orthorhombic Au₂BaSiTe₄ in I222, no. 23
functional: ML-HSE06
predicted band gap: 0.5 eV

CdTi electrode on Al₂O₃, with 2 interfacial O atoms per nm²
functional: ML-r2SCAN
remark: a learned potential made the glass; this method failed a lab check
effective work function: 3.8 eV

orthorhombic Au₇Ag₁₈Ga₃Mg₈Th in Pmmn, no. 59
functional: ML-r2SCAN
G: 28 GPa

monoclinic Co₃HfP₂(113̄) surface in C2/m, no. 12
functional: ML-RPBE
E_ads(H) from RPBE: -0.8 eV

monoclinic Cs₆BrI₅ in C2/m, no. 12
functional: ML-r2SCAN
electron band mass: 0.4 mₑ

monoclinic V₂TiB₄ in C2/m, no. 12
functional: ML-r2SCAN
G: 241 GPa

orthorhombic MgTeO₄ in Pnma, no. 62
functional: ML-r2SCAN
static dielectric constant: 9

rhombohedral YKS₂(0001) surface in R3̄m, no. 166
functional: ML-r2SCAN+rVV10
surface energy per unit area: 0.7 J/m^2